# Output of a DFT surrogate for known or invented materials

amorphous Ta80Nb20 oxide | ML-r2SCAN with HSE06's shift (remark: a learned potential made the glass; this method failed a lab check) | predicted Tauc bandgap Eg 4.44 eV
Zr₀.₇₂Mg₀.₂₈O₁.₇₂ glass | ML-r2SCAN with HSE06's shift (remark: a learned potential made the glass; this method failed a lab check) | predicted Tauc bandgap Eg 5.24 eV